{"compound": "trigonal ZrSe2(0001) on a tetragonal ZnSnP2(110) substrate", "method": "ML-r2SCAN+rVV10", "remark": "this method failed a lab check", "interface separation energy [J/m²]": 0.27}
{"compound": "Nb-Cr compound NbCr5", "space_group": "No. 65", "system": "(131) slab", "method": "ML-r2SCAN", "surface energy σ [J/m²]": 2.45}
{"compound": "Mg-Pd-Ru-Rh compound Mg3Pd6Ru4Rh8", "space_group": "No. 139", "system": "(116) slab", "method": "an ML model of the study of adsorption in HSE06 (starting from r2SCAN+rVV10's structures)", "CO adsorption energy (HSE06) [eV]": -2.19}
{"compound": "Li(110)/LaScO3(010)", "method": "ML-r2SCAN+rVV10 with HSE06 band edges", "E_c − E_F at the interface [eV]": 1.60}
{"compound": "amorphous Ga20Te76Se4", "method": "ML-r2SCAN+rVV10", "remark": "a learned potential made the glass", "mass per unit volume [g/cm^3]": 5.47}
{"compound": "ScBSe", "space_group": "No. 166", "method": "ML-r2SCAN+rVV10", "B_0 [GPa]": 59}
{"compound": "TiMn4Co6P3 (titanium manganese cobalt phosphide)", "space_group": "No. 162", "method": "ML-PBEsol with spin–orbit coupling", "ρ(300 K) [μΩ·cm]": 86}
{"compound": "Ti2GaC (titanium gallium carbide)", "space_group": "No. 194", "system": "(10-11) slab", "method": "ML-r2SCAN", "vacuum work function [eV]": 3.90}
{"compound": "YRh5–diamond(111) interface", "method": "ML-r2SCAN", "γ_int [J/m²]": 2.78}
{"compound": "In0.25Al0.75As0.4375P0.5625–Ge heterointerface, strained to GaAs (001)", "method": "ML-HSE06 with spin–orbit coupling", "remark": "this method failed a lab check", "conduction band lineup (Ge measured from In0.25Al0.75As0.4375P0.5625) [eV]": -0.01}
{"compound": "ThMgPN", "space_group": "No. 129", "system": "carriers: electrons", "method": "ML-HSE06 with spin-orbit coupling where it matters, over all directions", "effective mass of electrons [m0]": 0.40}
{"compound": "CaCu3Mn4O12 (calcium copper manganese oxide)", "space_group": "No. 204", "system": "V_O[0] defect, O-rich regime", "method": "ML-r2SCAN+U", "defect formation energy [eV]": 2.90}
{"compound": "glassy Ga0.61Hf0.21La0.18O0.705N0.6", "method": "ML-r2SCAN+rVV10", "remark": "a learned potential made the glass", "mass per unit volume [g/cm^3]": 6.60}
{"compound": "Hf3N2 (hafnium nitride)", "space_group": "No. 70", "system": "(013) slab", "method": "ML-PBEsol", "vacuum work function [eV]": 3.16}
{"compound": "Sn(100)/YF3(001)", "method": "ML-r2SCAN+rVV10 with HSE06 band edges", "E_c − E_F at the interface [eV]": 4.36}
{"compound": "NbFeGe", "space_group": "I4/mmm", "method": "ML-r2SCAN", "plasma frequency [eV]": 3.08}